Calculated results with some random noise added

monoclinic HfO2 (space group P21/c), one Si atom in place of a host Hf atom immediately neighbouring the C_O substitutional defect; approximate HSE06 (remark: C_O–Si_Hf(+6) has rearranged away from the named sites; C_O–Si_Hf(+6) may not be converged; the host may rearrange around C_O(+6); C_O(+6) may not be converged); defect-pair binding energy for C_O(+6) + Si_Hf(0) → C_O–Si_Hf(+6): 2.71 eV